Estimates, from a fitted model

Columns: ML-estimated highest phonon frequency [cm⁻¹]; ML-estimated Debye characteristic temperature [K]
MoBa$_5$O$_8$ (molybdenum barium oxide), 700 285
AlVWS$_7$ (aluminum vanadium tungsten sulfide), 580 219
Ba$_2$HfSiO$_6$, 890 473
Zr$_{0.02}$Hf$_{0.98}$SiO$_4$, 1000 621
Fe$_2$Zr$_{2.3}$Sn$_{0.7}$O$_8$ (iron zirconium tin oxide), 740 500
Ce-Ga-Pd compound Ce$_2$Ga$_4$Pd$_7$ (Pmn2$_1$, #31), 230 245
Be$_3$AsCl$_3$, 650 356
KCaH$_3$ (potassium calcium hydride), 1100 426
ScV$_{0.5}$Mn$_{0.5}$O$_2$ (scandium vanadium manganese oxide) (R-3m, #166), 590 554
Ge$_{0.7}$Pb$_{0.3}$, 260 219
Mg$_{1.9}$Fe$_{0.1}$SiO$_4$, 960 751
Zr2MnO4, 670 501
Li$_2$Ni(MoO$_4$)$_2$, 920 437
Co$_3$Bi$_2$Se$_2$ (cobalt bismuth selenide), 270 205
Er$_{0.97}$Tb$_{0.03}$H$_3$O$_3$, 3500 416
Na$_2$KMnC$_6$N$_6$, 2100 251
Mg$_2$Zn$_9$Te$_{11}$ (magnesium zinc telluride), 280 214
HfTi$_3$FeSn$_3$O$_{12}$, 800 368
Er2SiN2O2, 1000 418
SrAs$_2$H$_6$O$_9$, 2400 353
Cd$_2$Ga$_2$S$_5$ (cadmium gallium sulfide) (P-3m1, #164), 440 242
AsCu2HS5, 1300 276
Ga$_2$NiSe$_4$ (gallium nickel selenide), 310 215
InLiOSe, 580 270
K2ReCl4O2, 910 161
CsSbCO, 1800 139
TlHf2N2Cl3, 640 201
NiIn2O4, 660 409
CuSiTe, 390 244
Co$_{0.45}$Rh$_{2.55}$O$_4$ (cobalt rhodium oxide), 640 405
Mg$_{1.8}$Ba$_{0.2}$GeO$_4$, 830 555
SrNdGaO$_4$ (strontium neodymium gallium oxide) (I4/mmm, #139), 660 466